Wherever a method is named below, the value is a machine-learned estimate of what it would give, not a calculation or measurement. Some random noise has been added.

Our ML-predicted HSE06 estimate of the pair dissociation energy (energy needed to split the neutral pair into isolated neutral defects) for Al occupying one B site directly beside a single As vacancy in zinc-blende BAs is about 2.4 eV.
Based on ML-predicted r2SCAN, the work of separation (relaxed separated slabs minus the joined interface, per unit area, with the impurity on its preferred side) for the Ce(111)/TiSi2(111) (C54 structure) stack with 1.3e15 atoms/cm² of C between the layers (remark: not checked against measurements) is estimated at 1.0 J/m².
Here the defect binding energy (pair and separate parts all uncharged, positive means bound) for the nearest-neighbour configuration of the O_S substitutional defect and the Au_i defect in MoS2 (P63/mmc) is given by ML-predicted HSE06 as 0.8 eV.
The table lists the ML-predicted r2SCAN+rVV10 separation energy per unit area (after relaxation, impurity kept on the side that minimizes the energy) for the Cu(111)/Pd2Si(10-11) (Fe2P structure) stack with Si at a dose of 7.0e14 cm^-2 between the layers (remark: this method has passed no lab check, and failed one on pairs that react) as 2.60 J/m2.
For the defect-pair binding energy for a vacancy left by a missing O atom with the Au interstitial as its nearest neighbour in Hf0.5Zr0.5O2 in hafnia's polar orthorhombic form, with Hf and Zr in alternate (001) planes (remark: all defects neutral), the ML-predicted HSE06 value is about 6.64 eV.
For the binding energy (neutral pair relative to its separate neutral parts, positive if bound) of the nearest-neighbour configuration of As substituting for Zr and one W atom in an interstitial position in ZrSiO4 (I41/amd), ML-predicted HSE06 yields about 3.4 eV.
If ML-predicted HSE06 is used for Sn at a site normally held by Hf adjacent to the B_i defect in monoclinic HfO2 (remark: all defects neutral), the resulting binding energy is 0.8 eV.
For the nearest-neighbour configuration of B at an interstitial site and Li at an interstitial site in rock-salt MgO, the ML-predicted HSE06 binding energy (energy released when two neutral defects form a neutral pair) is 2.20 eV.
The ML-predicted HSE06 data give the binding energy (drop in energy from two distant neutral defects to one neutral pair) for a pair of adjacent defects in silicon comprising one Cl atom in place of a host Si atom and W on the Si sublattice as 2.6 eV.
Property: pair binding energy (neutral charge states, negative if unbound); system: the 1NN complex of substitutional B on the Si site with Pd occupying one Si site in silicon; ML-predicted HSE06 value: 0.1 eV.
We consider a defect pair in bulk 2H-WSe2 with H occupying one Se site next to Ru occupying one W site, for which the ML-predicted HSE06 defect binding energy (pair and separate parts all uncharged, positive means bound) is about 1.6 eV.
